Learned estimates of DFT results (not first-principles results)

[ML-r2SCAN] Hf3Ca9Rb2Cs4F36 (P-1): effective mass (holes) = 29.9 mₑ
[ML-r2SCAN+rVV10] AlGeSe (P63mc): bulk modulus = 36.9 GPa
[ML-r2SCAN with HSE06's shift] amorphous Si0.74Y0.19Al0.07O1.87 (remark: a learned potential made the glass; this method failed a lab check): estimated Tauc-plot optical bandgap = 6.64 eV
[ML-r2SCAN] Hf12ZnGe4C6Bi (P-6): estimated energy band gap = 0.00 eV
[ML-r2SCAN] Co4ThLa (R3m): ΔHf = 0.02 eV atom⁻¹
[ML-r2SCAN+rVV10] C8H6Cl3N5O2 (P-1): effective mass (holes) = 7.0 mₑ
[ML-r2SCAN+U] OsFe3Ca2Li6O13 (Cmc21): effective mass (holes) = 6.3 mₑ
[ML-HSE06] Re8La4SrRaO24 (Pm): estimated energy band gap = 2.32 eV
[ML-r2SCAN on a learned potential's paths] Ni2Fe7 (C2/m), iron vacancy diffusion, path: the easiest: migration energy barrier = 0.61 eV
[ML-r2SCAN] MgSiTeO6 (P-31c): direction-averaged phonon thermal conductivity of the isotopically pure crystal at 300 K from the Boltzmann transport equation with r2SCAN = 15.2 W/(m K)
[ML-r2SCAN] In3AuEr3Si2 (P-62m): bulk modulus = 86 GPa
[ML-r2SCAN+D4] HgBi2Te2S2 (R-3m), (0001) surface plane: γ_surf = 0.12 J/m2